Estimates from a network trained on simulations for known or invented materials (not first-principles results):

According to ML-r2SCAN with HSE06 band edges, an O vacancy defect (Vac_O) in NpAgO₂ in P2₁/c (at the defect's most favorable μ limit) (remark: further charges may be stable) has a formation energy with Fermi level in mid gap of 2.30 eV.